# Learned estimates of DFT results

| compound | symmetry | functional | estimated band gap [eV] |
|---|---|---|---|
| cubic IrCr2Mn2Ti2C | F-43m | ML-r2SCAN meta-GGA | 0.00 |
| cubic YPo | Fm-3m | ML-r2SCAN meta-GGA | 0.00 |
| CuIn2GeO6 | P1 | ML-r2SCANh | 2.57 |
| cubic Ta-Mg-Al compound Ta6Mg7Al17 | Fm-3m | ML-r2SCAN meta-GGA | 0.00 |
| monoclinic SnTiPdSrS6 | P21/m | ML-r2SCAN meta-GGA | 0.49 |
| Ba3LaGa3 | P63/mmc | ML-r2SCAN meta-GGA | 0.00 |
| Sr2AgSn5 | I4mm | ML-r2SCAN meta-GGA | 0.00 |
| monoclinic Ag2Te4Rh3Se8 | Pm | ML-r2SCAN meta-GGA | 0.00 |
| tetragonal Y-Mg-Pd compound YMg4Pd5 | P4/mmm | ML-r2SCAN meta-GGA | 0.00 |
| Au8Al2Ga | C2/m | ML-r2SCAN meta-GGA | 0.00 |
| Ge(SO4)2 | C2/m | ML-r2SCAN+rVV10 | 4.33 |
| monoclinic CdMoMn2O8 | C2/m | ML-r2SCAN+U | 1.68 |